Machine-learning estimates, not calculations

ML-r2SCAN+rVV10 gives I-42d AgInSe2(101) on R3m GeTe(11-20) an ideal work of separation (W_sep) of 0.4 J/m^2.
ML-r2SCAN+rVV10 predicts that P4/mmm CoPt(101) on Pnnm RuAs2(010) (remark: this method failed a lab check: work of separation) has an ideal work of separation (W_sep) of 2.55 J/m^2.
ML-r2SCAN+rVV10 gives tetragonal TaMoN (001) on a cubic Pb (111) substrate an ideal work of separation (W_sep) of 1.14 J/m^2.
ML-r2SCAN+rVV10 predicts that cubic Co2FeAl (100) on a cubic Ti3InN (100) substrate has an ideal work of separation (W_sep) of 5.53 J/m^2.
ML-r2SCAN+rVV10 predicts that tetragonal In (001) on an orthorhombic Ba2ZnAs2 (010) substrate (remark: this method failed a lab check: work of separation) has an ideal work of separation (W_sep) of 0.84 J/m^2.
ML-r2SCAN+rVV10 predicts that Fm-3m Na2Te(110) on Pmc21 AlGaN2(100) [wurtzite (11-20)] has an ideal work of separation (W_sep) of 0.49 J/m^2.
ML-r2SCAN+rVV10 predicts that cubic GaSb (110) on a tetragonal CdZnTe2 (001) [zincblende (100)] substrate has an ideal work of separation (W_sep) of 0.3 J/m^2.
ML-r2SCAN+rVV10 gives tetragonal ZnSb2O6 (100) on a cubic OsSi (100) substrate an ideal work of separation (W_sep) of 2.87 J/m^2.
ML-r2SCAN+rVV10 predicts that cubic MgTe2 (110) on a cubic Li2S (110) substrate has an ideal work of separation (W_sep) of 0.52 J/m^2.
ML-r2SCAN+rVV10 predicts that monoclinic TaTe2 (20-1) on an orthorhombic PdF4 (100) substrate (remark: this method failed a lab check: work of separation) has an ideal work of separation (W_sep) of 1.09 J/m^2.
ML-r2SCAN+rVV10 predicts that Cmcm YGe(111) on I4/mmm In(101) has an ideal work of separation (W_sep) of 1.32 J/m^2.
ML-r2SCAN+rVV10 predicts that hexagonal NbAu2 (11-20) on a hexagonal MoP (0001) substrate has an ideal work of separation (W_sep) of 4.56 J/m^2.